A fitted model's guesses for possibly hypothetical materials (not first-principles results):

We ran ML-DFT-PBEsol on LaMoO2 (P21/m) and found that its bulk modulus is 134 GPa.

We ran ML-r²SCAN+U on CrGaTeO6 (R3) and found that its bulk modulus is 210 GPa.